Formula	Space group	Theory	n(E ⊥ c) at 589 nm
Co2Mn3O8	P63mc	ML-r2SCAN+U shifted to the HSE06 gap	2.8